crystal & method & φ$_{Bn}$ [eV] \\
\hline
Cu(001) on NaF(001) (rock salt structure) & ML-r2SCAN+rVV10 with HSE06 band edges & 4.0 \\
yttrium orthoaluminate (010) (orthorhombic perovskite type)–molybdenum(110) interface & ML-r2SCAN+rVV10 with HSE06 band edges & 3.5 \\
hafnium oxide (001) (tetragonal zirconia structure)–CuAu(101) interface & ML-r2SCAN+rVV10 with HSE06 band edges & 1.9 \\
silica(001) (α-cristobalite structure)–vanadium(110) interface & ML-r2SCAN+rVV10 with HSE06 band edges & 2.9 \\
yttrium fluoride (001) (β-YF3 type)–CuPd(110) interface & ML-r2SCAN+rVV10 with HSE06 band edges & 4.8 \\
strontium oxide (110) (rock salt type)–aluminum(111) interface & ML-r2SCAN+rVV10 with HSE06 band edges & 0.8 \\
calcium tungstate (112) (scheelite type)–magnesium(0001) interface & ML-r2SCAN+rVV10 with HSE06 band edges & 0.7 \\
zinc oxide (10$\bar{1}$0) (wurtzite type)–tantalum(110) interface & ML-r2SCAN+rVV10 with HSE06 band edges & -0.3 \\
Zn(0001) on LiF(001) (rock salt structure) & ML-r2SCAN+rVV10 with HSE06 band edges & 5.9 \\
indium oxide (110) (bixbyite structure)–niobium(110) interface & ML-r2SCAN+rVV10 with HSE06 band edges & -0.6 \\
boron nitride (110) (zinc blende structure)–niobium(110) interface & ML-r2SCAN+rVV10 with HSE06 band edges & 3.2 \\
sodium fluoride (110) (rock salt type)–titanium aluminide (101) interface & ML-r2SCAN+rVV10 with HSE06 band edges & 1.9 \\
strontium molybdate (001) (scheelite type)–iron(110) interface & ML-r2SCAN+rVV10 with HSE06 band edges & 0.9 \\
zirconia(100) (polar orthorhombic hafnia structure)–cadmium(0001) interface & ML-r2SCAN+rVV10 with HSE06 band edges & 1.0 \\
yttrium oxide (110) (bixbyite type)–ruthenium(0001) interface & ML-r2SCAN+rVV10 with HSE06 band edges & 2.4 \\
indium oxide (110) (bixbyite structure)–zinc(0001) interface & ML-r2SCAN+rVV10 with HSE06 band edges & -0.2 \\
yttrium oxyfluoride (0001) (rhombohedral oxyfluoride type)–ruthenium(0001) interface & ML-r2SCAN+rVV10 with HSE06 band edges & 3.1 \\
Ag(111) on CaTiO3(100) (orthorhombic perovskite structure) & ML-r2SCAN+rVV10 with HSE06 band edges & 0.3 \\
yttrium disilicate (110) (thortveitite type)–tin(100) interface & ML-r2SCAN+rVV10 with HSE06 band edges & 2.5 \\
Sr-ended strontium hafnate (010) (orthorhombic perovskite type)–AgMg(110) interface & ML-r2SCAN+rVV10 with HSE06 band edges & 2.2 \\
strontium molybdate (112) (scheelite type)–cadmium(0001) interface & ML-r2SCAN+rVV10 with HSE06 band edges & 0.9 \\
Zr-ended strontium zirconate (101) (orthorhombic perovskite type)–copper(001) interface & ML-r2SCAN+rVV10 with HSE06 band edges & 1.9 \\
lithium metasilicate (100) (lithium metasilicate type)–iridium(001) interface & ML-r2SCAN+rVV10 with HSE06 band edges & 3.6 \\
bismuth oxide ($\bar{1}$01) (bismite type)–titanium aluminide (101) interface & ML-r2SCAN+rVV10 with HSE06 band edges & 1.0 \\
CuPd(110) on LaInO3(010) (orthorhombic perovskite structure) & ML-r2SCAN+rVV10 with HSE06 band edges & 2.4 \\
bismuth oxychloride (001) (matlockite type)–copper(111) interface & ML-r2SCAN+rVV10 with HSE06 band edges & 0.0 \\
sodium tantalate (010) (orthorhombic perovskite type)–palladium(001) interface & ML-r2SCAN+rVV10 with HSE06 band edges & 0.9 \\
SnO2-ended barium stannate (001) (cubic perovskite type)–rhodium(111) interface & ML-r2SCAN+rVV10 with HSE06 band edges & 0.3 \\
TiO2-ended strontium titanate (001) (cubic perovskite type)–ruthenium aluminide (110) interface & ML-r2SCAN+rVV10 with HSE06 band edges & 0.3 \\
lithium fluoride (110) (rock salt type)–antimony(0001) interface & ML-r2SCAN+rVV10 with HSE06 band edges & 6.4 \\
Be(0001) on LiCl(110) (rock salt structure) & ML-r2SCAN+rVV10 with HSE06 band edges & 4.8 \\
CuAu(101) on NaTaO3(001) (orthorhombic perovskite structure) & ML-r2SCAN+rVV10 with HSE06 band edges & 0.4 \\